# Approximate values from a learned model for possibly hypothetical materials

Sr3NbC in P4/mbm, no. 127; ML-r2SCAN; bulk resistivity at room temperature: 39 uOhm cm
Bi2Te3 monolayer in contact with In(001); ML-r2SCAN+rVV10; work of adhesion W_adh for rigid separation: 0.4 J/m2
Ba2NdNbMo3O15 in Pna21, no. 33; ML-r2SCAN; CBM effective mass: 6 m_0
orthorhombic CaAg(001) on a rhombohedral AlF3(01-12) substrate; ML-r2SCAN+rVV10 with HSE06 band edges (remark: this method failed a lab check); φ_Bn: 2.2 eV